Neural-network predictions (not calculations).

formula & space group & case & theory & remark & result \\
\hline
junction between β-Al₀.₅In₀.₂₅Ga₁.₂₅O₃ and β-Al₁.₂₅In₀.₅Ga₀.₂₅O₃, strained to β-Al₀.₅Ga₁.₅O₃ (010) & - & - & an ML model of a dielectric-dependent hybrid with spin–orbit coupling & this method failed a lab check & electron barrier from the first layer into the second 0.14 eV \\
HgAl2Te3Se & P1 & neutral Se vacancy, Se-rich & ML-r2SCAN+rVV10 & - & formation energy 2.36 eV \\
Nb₂B₃ (010) (Cmcm)/CoSn (0001) (P6/mmm) & - & - & ML-r2SCAN+rVV10 & this method failed a lab check & work of separation 4.24 J/m² \\
Ag(001) on LiCl(001) (rock salt structure) & - & - & ML-r2SCAN+rVV10 & this method failed a lab check & work of separation 0.37 J/m² \\
Cu₃Au (111)/ZrSiO₄ (100) stack & - & - & ML-r2SCAN+rVV10 with HSE06 band edges & - & electron barrier 2.11 eV \\
BaInAsS & R3m, No. 160 & (11-20) slab, from the bulk band edges & ML-HSE & - & ionization potential 4.09 eV \\
AlN & P42/mnm & P on Al's site, in the growth that favours it most & ML-r2SCAN with HSE06 band edges & further charges may be stable & formation energy with Fermi level in mid gap 2.25 eV \\
Li₃₁MnO₈SeCl₁₅ & P4mm, No. 99 & - & ML-r²SCAN & - & electron effective mass 0.83 m_e \\
silicon scandium oxynitride glass (Si₀.₉₈Sc₀.₀₂O₁.₀₇₉N₀.₆₀₇) & - & - & an ML model of a learned potential & - & density 2.61 g/cm³ \\
amorphous Mo69Bi17Si14 oxide & - & - & ML-r²SCAN & a learned potential made the glass & static dielectric constant 13.1 \\
CdZn₄Se₅ & I-4m2, No. 119 & - & ML-r2SCAN+rVV10 & - & hole mass 0.74 m_e \\
Si₀.₄₆Sc₀.₃₂Ti₀.₂₂O₁.₈₄ glass & - & - & ML-r²SCAN & a learned potential made the glass & formation energy -3.16 eV/atom \\
Pd₉PtGa₂ & P4/mmm, No. 123 & - & ML-r²SCAN & - & plasma frequency 3.67 eV \\
PtAl₂ on AlGaN₂ (10-10) & - & - & ML-r²SCAN & - & interface energy 1.17 J/m² \\
AlInP₂ (100) (P-4m2) [zincblende (110)] contacted by Ru₂B₃ (10-11) (P6₃/mmc) & - & - & ML-r2SCAN+rVV10 with HSE06 band edges & this method failed a lab check & electron barrier 0.97 eV \\
NaNO₃ (0001) (R-3c)/BaAl₂Te₄ (100) (P4/nbm) & - & - & ML-r2SCAN+rVV10 & this method failed a lab check & work of separation 0.20 J/m² \\
Ca₅AlGa₇Ge₂N₁₄ & P-1, No. 2 & (001) slab & ML-r2SCAN+rVV10 & - & surface energy 1.64 J/m2 \\
Fm-3m NbN(100) on P-3m1 Ge2As2Te5(0001) & - & - & ML-r2SCAN+rVV10 & this method failed a lab check & work of separation 0.86 J/m² \\
amorphous Ti47Zr40Ba13 oxide & - & - & ML-r²SCAN & a learned potential made the glass & static dielectric constant 23.1 \\
Sr11Sb4Te5 & Cc & - & ML-r²SCAN & - & electronic permittivity by r2SCAN 7.15 \\
LuYNiC₄ & C2/m, No. 12 & (001) slab & ML-BEEF-vdW, on RPBE's structures & - & adsorption energy of H by BEEF-vdW -0.22 eV \\
Ti (0001)/NbN (001) stack & - & - & ML-r2SCAN+rVV10 & this method failed a lab check & work of separation 3.81 J/m² \\
IrSbTe & P2₁3, No. 198 & Nd-on-Te substitution & ML-r2SCAN with HSE06 band edges & further charges may be stable; 4f levels left out & transition level above valence band (+1/0) 0.13 eV \\
ScNi2B2 & I4/mmm & - & ML-r²SCAN & without LO-TO splitting & highest zone-center phonon 698 cm-1 \\